Estimated by a model fitted to DFT

At the ML-r2SCAN+rVV10 level, Hf (10-10) grown on LaSF (001) (remark: this method failed a lab check: work of separation) shows an interfacial work of separation of 1.84 J/m^2.
At the ML-r2SCAN+rVV10 level, TaAs2 (20-1) grown on Pd2Si (10-10) shows an interfacial work of separation of 2.31 J/m^2.